ML-r2SCAN gives CaRh<sub>2</sub>SiP [I4mm] a real part of the dielectric constant at a wavelength of 633 nm of 0.
ML-r2SCAN gives CaRhMg [Imma] a real part of the dielectric constant at a wavelength of 633 nm of -5.
ML-r2SCAN gives Ca<sub>3</sub>Pt<sub>3</sub>Ge [Cmcm] a real part of the dielectric constant at a wavelength of 633 nm of -4.
ML-r2SCAN predicts that La<sub>2</sub>Ti<sub>2</sub>BiN<sub>2</sub> [Cm] has a real part of the dielectric constant at a wavelength of 633 nm of 5.
ML-r²SCAN+rVV10 predicts that La5BiS4 [I4/m] has a real part of the dielectric constant at a wavelength of 633 nm of 2.
ML-r2SCAN gives ordered HfAl<sub>0.5</sub>In<sub>1.5</sub>Ge [P-4m2] a real part of the dielectric constant at a wavelength of 633 nm of 2.
ML-r2SCAN predicts that RhIr4 [P4/mmm] has a real part of the dielectric constant at a wavelength of 633 nm of -25.
ML-r2SCAN gives ordered LaZn<sub>2</sub>Ga<sub>1.5</sub>Al<sub>0.5</sub> [P-1] a real part of the dielectric constant at a wavelength of 633 nm of 2.
ML-r2SCAN predicts that SrPdZn<sub>2</sub> [Cmcm] has a real part of the dielectric constant at a wavelength of 633 nm of -12.
ML-r2SCAN gives Zr<sub>5</sub>Sc<sub>2</sub>Ta<sub>5</sub>Mn<sub>3</sub>Ir<sub>5</sub> [F-43m] a real part of the dielectric constant at a wavelength of 633 nm of 6.
ML-r2SCAN gives niobium-germanium [Cmcm] a real part of the dielectric constant at a wavelength of 633 nm of 1.
ML-r2SCAN predicts that Ca<sub>2</sub>TeZn<sub>3</sub>Al<sub>4</sub> [P-4m2] has a real part of the dielectric constant at a wavelength of 633 nm of 6.
ML-r2SCAN predicts that Ti<sub>3</sub>C<sub>2</sub>Se [P6<sub>3</sub>/mmc] has a real part of the dielectric constant at a wavelength of 633 nm of 0.
ML-r2SCAN predicts that LaPd<sub>4</sub>As<sub>2</sub> [P4<sub>2</sub>/mnm] has a real part of the dielectric constant at a wavelength of 633 nm of -2.
ML-r2SCAN predicts that Y<sub>2</sub>NiIrIn<sub>4</sub> [Amm2] has a real part of the dielectric constant at a wavelength of 633 nm of 0.
ML-r2SCAN predicts that ordered DyZrGa<sub>0.5</sub>Al<sub>1.5</sub> [Imm2] has a real part of the dielectric constant at a wavelength of 633 nm of 0.
ML-r2SCAN gives Y<sub>4</sub>NiPW<sub>2</sub> [Cm] a real part of the dielectric constant at a wavelength of 633 nm of 4.
ML-r2SCAN predicts that Hf<sub>3</sub>Pd<sub>12</sub>C [P4/mmm] has a real part of the dielectric constant at a wavelength of 633 nm of 20.
ML-r2SCAN predicts that Sr<sub>8</sub>Y<sub>6</sub>MgPd<sub>6</sub>Au<sub>2</sub> [P2/m] has a real part of the dielectric constant at a wavelength of 633 nm of -6.
ML-r2SCAN gives Y<sub>3</sub>Zn<sub>2</sub> [P4/mbm] a real part of the dielectric constant at a wavelength of 633 nm of -8.
ML-r2SCAN predicts that YNiAuIn [F-43m] has a real part of the dielectric constant at a wavelength of 633 nm of -10.
ML-r2SCAN gives Fe<sub>2</sub>Pt<sub>3</sub>Al [P4/mmm] a real part of the dielectric constant at a wavelength of 633 nm of -1.
ML-r2SCAN predicts that Ta<sub>2</sub>IrGe<sub>3</sub> [P6/mmm] has a real part of the dielectric constant at a wavelength of 633 nm of 6.
ML-r2SCAN gives La<sub>2</sub>ZnGa<sub>3</sub> [Fmmm] a real part of the dielectric constant at a wavelength of 633 nm of 3.
ML-r2SCAN gives Fe<sub>3</sub>Ir<sub>2</sub> [Cmcm] a real part of the dielectric constant at a wavelength of 633 nm of 3.
ML-r2SCAN predicts that TaNiCo<sub>2</sub> [Fm-3m] has a real part of the dielectric constant at a wavelength of 633 nm of 10.
ML-r2SCAN predicts that ZrLa<sub>2</sub>Sc<sub>6</sub> [P31m] has a real part of the dielectric constant at a wavelength of 633 nm of -5.
ML-r2SCAN predicts that Lu<sub>3</sub>Sc<sub>6</sub>ZnTe<sub>9</sub>O [Cmmm] has a real part of the dielectric constant at a wavelength of 633 nm of 5.
ML-r2SCAN predicts that Zr<sub>2</sub>FeCo [I-42m] has a real part of the dielectric constant at a wavelength of 633 nm of 4.
ML-r2SCAN gives LaPt<sub>2</sub>Al<sub>3</sub> [P6/mmm] a real part of the dielectric constant at a wavelength of 633 nm of -5.
ML-r2SCAN gives Ge2SrGa [P4/mmm] a real part of the dielectric constant at a wavelength of 633 nm of -14.
ML-r2SCAN gives Gd<sub>2</sub>ThAl<sub>8</sub>V<sub>6</sub>In<sub>4</sub> [C2] a real part of the dielectric constant at a wavelength of 633 nm of 5.